Surrogate-model predictions (not simulated directly)

Calculations on Li_Nb in LiNbS3 (#161) (at the defect's most favorable μ limit) with ML-r2SCAN with HSE06 band edges (remark: further charges may be stable) yield an E_form (EF at midgap) of 2.24 eV. Calculations on Ho_W in WSeS (#187) (at the defect's most favorable μ limit) with ML-r2SCAN+rVV10 with HSE06 band edges (remark: further charges may be stable) yield an E_form (EF at midgap) of 3.08 eV.